According to ML-PBEsol + SOC, hexagonal Hf$_6$AlGa$_2$C$_2$N in No. 194 has an electrical resistivity at 300 K of 33.5 μΩ cm.